# Values estimated by a neural network for known or invented materials

formula  space group  system  theory  formation energy of a close antisite pair [eV]
TaMoIn  P4/nmm, no. 129  Mo–Ta antisite pair, charge: 0  ML-DFT-r2SCAN  0.3
Zn17Sn2  R-3m, no. 166  Zn–Sn antisite pair, charge: 0  ML-DFT-r2SCAN  0.4
BaMn2Al9  P6/mmm, no. 191  Ba–Mn antisite pair, charge: 0  ML-DFT-r2SCAN  5.2
Ca2PN3  Cmc21, no. 36  N–P antisite pair, charge: 0  ML-DFT-r2SCAN  8.4
Mo6Si5  Ibam, no. 72  Si–Mo antisite pair, charge: 0  ML-DFT-r2SCAN  2.8
ZnTaAsO6  P2/m, no. 10  Zn–Ta antisite pair, charge: 0  ML-DFT-r2SCAN  1.1
RuInGa2  P42/mnm  Ru and In on each other's sites, charge: 0  ML-DFT-r2SCAN  3.8
InAl3N4  Cm  Al and In on each other's sites, charge: 0  ML-DFT-r2SCAN  -0.7
Y3RuSi3  C2/m  Ru and Si on each other's sites, charge: 0  ML-DFT-r2SCAN  2.3
Zn2Cd4Se3S3  P4/mcc, no. 124  S–Se antisite pair, charge: 0  ML-DFT-r2SCAN  -0.1
Ni6GaSn  P-6m2, no. 187  Sn–Ga antisite pair, charge: 0  ML-DFT-r2SCAN  0.1
Sr3MoO6  P21/c, no. 14  Sr–Mo antisite pair, charge: 0  ML-DFT-r2SCAN  4.1
Ta2LuS2  P21/m, no. 11  Ta–Lu antisite pair, charge: 0  ML-DFT-r2SCAN  2.7
Ir2VGa  I4/mmm, no. 139  Ga–V antisite pair, charge: 0  ML-DFT-r2SCAN  1.1
InLa7N8  Cm, no. 8  La–In antisite pair, charge: 0  ML-DFT-r2SCAN  0.8
Sr8Cr7TeO32  P1, no. 1  Sr–O antisite pair, charge: 0  ML-DFT-r2SCAN  5.8
Ba19Pd4Rh3Au14  Pnnm, no. 58  Pd–Au antisite pair, charge: 0  ML-DFT-r2SCAN  0.0
SiGe7  P-43m  Ge and Si on each other's sites, charge: 0  ML-DFT-r2SCAN  -0.1
SrMg5Si2  Immm, no. 71  Mg–Sr antisite pair, charge: 0  ML-DFT-r2SCAN  1.5
BaCu2Si2  I4/mmm, no. 139  Si–Cu antisite pair, charge: 0  ML-DFT-r2SCAN  0.6
CaYPt  F-43m, no. 216  Ca–Y antisite pair, charge: 0  ML-DFT-r2SCAN  -0.3
NbC  P-6m2  C and Nb on each other's sites, charge: 0  ML-DFT-r2SCAN  14.4
ZrTiPb4Se2O14  P2/c, no. 13  Ti–Pb antisite pair, charge: 0  ML-DFT-r2SCAN  2.4
YRuGe  I4/mmm, no. 139  Ru–Y antisite pair, charge: 0  ML-DFT-r2SCAN  4.4